Predictions of a model fitted to DFT for known or invented materials (not simulated directly).

Within ML-r²SCAN, In2Ge2O7 (space group Fd-3m) (at 300 K) is found to have an isotopically pure κ_ph of 2.71 W/mK. Within ML-PBEsol+U, FeTe2O5 (space group Cmcm, no. 63) is found to have a high-frequency dielectric constant of 4.99. The (001) surface of SrZnF5 (space group P21/c) (from the bulk band edges) was studied in ML-HSE06, where its VBM depth below vacuum equals 9.54 eV. a monoclinic MoTe2(001)/SiGe(110) Schottky contact was studied in ML-r2SCAN+rVV10 with HSE06 band edges (remark: this method failed a lab check), where its electron Schottky barrier equals 0.73 eV. Within ML-r2SCAN+U, Cu2V2Y8O17 (space group C2, no. 5) is found to have a heat of formation of -3.30 eV/atom. Within ML-r2SCAN+rVV10 with HSE06 band edges, the RbAlF4(001)/YCuS2(100) interface is found to have a VBO (RbAlF4 − YCuS2) of -1.95 eV. Within ML-r²SCAN, the (2 1 0) HfTi5O4 surface (space group Pc, no. 7) is found to have a F adsorption energy (r2SCAN) of -2.88 eV. BiLiRb2Cl6 (space group R3, no. 146) was studied in ML-r2SCAN+rVV10, where its m_h* equals 4.1 m_0. Within ML-r²SCAN, SnPd2BaS4 (space group C2, no. 5) is found to have an electron effective mass m* of 0.67 m_0. Within ML-r²SCAN, Mg3ZnGa4N4O4 (space group P21) is found to have a m_h* of 2.00 m_0. Within ML-r²SCAN, Hg in the Al matrix (T = 900 K) is found to have a GB segregation free energy of -0.42 eV. R-3m LiCoO2(0001) on Fm-3m Li2O(111) was studied in ML-r2SCAN+rVV10 with HSE06 band edges, where its VBO (LiCoO2 − Li2O) equals -0.17 eV. V6BaNa4O18 (space group R3c, no. 161) was studied in ML-r²SCAN, where its m_h* equals 11.3 m_0. amorphous W46Si39Hf15 oxynitride with 10% N was studied in ML-r²SCAN (remark: a learned potential made the glass), where its dielectric constant κ (static) equals 8.2. a-Hf0.64Y0.36O0.91N0.607 was studied in ML-r²SCAN (remark: a learned potential made the glass), where its dielectric constant κ (static) equals 22.3. ZnSe/MgSe0.6875Te0.3125 on ZnS0.0625Te0.9375(001) was studied in ML-HSE06 + SOC (remark: this method failed a lab check), where its CBO (MgSe0.6875Te0.3125 − ZnSe) equals 0.72 eV. Within ML-r²SCAN, PdNi2Ta (space group I4/mmm, no. 139) is found to have a predicted band gap of 0.00 eV. SrC2O5 (space group Cm, no. 8) was studied in ML-HSE06, where its static dielectric constant equals 6.16. Within ML-r²SCAN, largely disordered CaPt on amorphous ZrO2 with 2 O/nm² between them (remark: a learned potential made the glass) is found to have a rigid work of separation of 3.68 J m-2. Ca8P2N3 (space group C2/m, no. 12) was studied in ML-r²SCAN, where its room-temperature resistivity equals 73 μΩ-cm. Within ML-r²SCAN, a dilute P dopant in wolfram (space group Pm-3n, no. 223) is found to have a solution energy relative to the elemental solute of 0.88 eV. Within ML-r2SCAN with HSE06 band edges, Ti2N/H-terminated diamond(111) (remark: this method failed a lab check) is found to have an electron Schottky barrier of 4.61 eV. AlBa2LiF8 (space group Cmmm, no. 65) was studied in ML-r²SCAN, where its electron effective mass m* equals 0.58 m_0. Within ML-r²SCAN, AgCo3 (space group Pm-3m, no. 221) is found to have an average linear thermal expansion coefficient at 300 K of 14.6 ×10⁻⁶ K⁻¹.